Calculated results with some random noise added

formula & space group & system & functional & remark & result \\
\hline
SnO2 & - & Pd_i [+2], rutile & approximate HSE06 & - & migration barrier (along [0 0 1]) 1.04 eV \\
α-Al2O3 & - & N in interstitial configuration in the -3 charge state & approximate HSE06 & - & migration energy (in all three dimensions) 2.79 eV \\
GaAs & - & Cr on interstitial sites with charge +1, zinc-blende, unpaired electrons: 5 & approximate r2SCAN & - & migration barrier (in all three dimensions) 0.21 eV \\
AlAs & F-43m & interstitial O in the 0 charge state, zinc-blende & approximate HSE06 & The program warned of excitonic_instability at the lowest form or on the highest hop, so an electronic state may not be the lowest & rate-limiting migration barrier (in all three dimensions) 1.9 eV \\
TiN & - & O in interstitial configuration, rock-salt & approximate r2SCAN & - & migration enthalpy (in all three dimensions) 1.33 eV \\
Hf0.5Zr0.5O2 in hafnia's polar orthorhombic form, with Hf and Zr in alternate (001) planes & - & interstitially diffusing Ca with charge +2 & approximate HSE06 & r2SCAN's barrier changed by +0.34 eV from the smaller supercell to the larger, so it may not be converged in the cell's size & diffusion barrier (along [1 0 0]) 2.33 eV \\
4H-SiC & - & vacancy-assisted Ga on Si sites (with V_Si) carrying total charge -2, unpaired electrons: 3 & approximate r2SCAN & The lowest form has the vacancy as far from the guest as the definition allows, so they may repel, and be kept together only by the definition; At the lowest form or the saddle a carrier is only weakly bound, and spreads over much of the supercell; If the spin changes on the way, to 1 unpaired electrons, the barrier in r2SCAN could be as low as 3.64 eV; If the spin changes on the way, to 1 unpaired electrons, the barrier in HSE06 could be as low as 3.52 eV & migration barrier (within the (0 0 1) plane) 3.94 eV \\
ZrO2 & P21/c & Zn interstitial with charge +2, monoclinic & approximate r2SCAN & - & energy barrier for diffusion (excluding formation) (within the (1 0 0) plane) 1.66 eV \\
Si & - & Ru(i)^0, diamond-cubic, unpaired electrons: 2 & approximate HSE06 & By the program's test, r2SCAN's top is a crossing of two electronic states, and not a smooth saddle & kinetic barrier to long-range diffusion (in all three dimensions) 1.44 eV \\
La2O3 & P-3m1 & C migration by the interstitial mechanism, hexagonal, charge +4 & approximate r2SCAN & The lowest form's or the saddle's largest moves, in the smaller cell and then in HSE06, add up to over 0.8 Å, so HSE06's value is less sure & migration barrier (within the (0 0 1) plane) 1.48 eV \\
CoSi2 & - & W on Co moving with a neighbouring V_Co, fluorite-type & approximate r2SCAN & - & migration energy (in all three dimensions) 2.62 eV \\
monoclinic HfO2 & - & He(i) in the 0 charge state & approximate r2SCAN & - & migration enthalpy (within the (1 0 0) plane) 1.72 eV \\